According to ML-r2SCAN with HSE06's shift, melt-quenched amorphous Al₃₅.₉B₅.₄O₅₂.₃N₆.₅ (remark: a learned potential made the glass; this method failed a lab check) has an estimated Tauc gap of 5.40 eV.
According to ML-r2SCAN with HSE06's shift, melt-quenched amorphous Ta₂₀.₄Sc₁₁.₅O₆₈.₂ (remark: a learned potential made the glass; this method failed a lab check) has an estimated Tauc gap of 4.80 eV.
According to ML-r2SCAN with HSE06's shift, amorphous Sb17Zr8S75 (remark: a learned potential made the glass; this method failed a lab check) has an estimated Tauc gap of 1.79 eV.
At the ML-r2SCAN with HSE06's shift level, melt-quenched amorphous AsTe₄ (remark: a learned potential made the glass; this method failed a lab check) shows an estimated Tauc gap of 0.58 eV.
According to ML-r2SCAN with HSE06's shift, amorphous Mo69B19Sr12 oxide (remark: a learned potential made the glass; this method failed a lab check) has an estimated Tauc gap of 4.10 eV.
At the ML-r2SCAN with HSE06's shift level, melt-quenched amorphous Hf₂₀.₂Zr₈.₂Lu₃.₁Y₂.₇O₆₅.₇ (remark: a learned potential made the glass; this method failed a lab check) shows an estimated Tauc gap of 5.32 eV.
At the ML-r2SCAN with HSE06's shift level, melt-quenched amorphous Ba₄₇.₃Li₃.₆O₄₉.₁ (remark: a learned potential made the glass; this method failed a lab check) shows an estimated Tauc gap of 3.39 eV.
According to ML-r2SCAN with HSE06's shift, melt-quenched amorphous germanium-silicon-selenium (6 at.% Ge, 19 at.% Si and 75 at.% Se) (remark: a learned potential made the glass; this method failed a lab check) has an estimated Tauc gap of 1.86 eV.
At the ML-r2SCAN with HSE06's shift level, melt-quenched amorphous nickel-gallium-selenium (51 at.% Ni, 30 at.% Ga and 19 at.% Se) (remark: a learned potential made the glass; this method failed a lab check) shows an estimated Tauc gap of 2.43 eV.
At the ML-r2SCAN with HSE06's shift level, melt-quenched amorphous Ta₁₉.₃Hf₈Y₃.₄O₆₉.₃ (remark: a learned potential made the glass; this method failed a lab check) shows an estimated Tauc gap of 4.80 eV.
According to ML-r2SCAN with HSE06's shift, amorphous Nb38Ti37Ba25 oxide (remark: a learned potential made the glass; this method failed a lab check) has an estimated Tauc gap of 4.33 eV.
At the ML-r2SCAN with HSE06's shift level, melt-quenched amorphous arsenic-phosphorus-tellurium-selenium (13 at.% As, 18 at.% P, 31 at.% Te and 38 at.% Se) (remark: a learned potential made the glass; this method failed a lab check) shows an estimated Tauc gap of 0.98 eV.